Machine-learning estimates, not calculations

- Ga2O3 (space group C2/m), Pd_i in the +1 charge state, β-phase: ML-predicted r2SCAN energy barrier for diffusion (excluding formation) 0.29 eV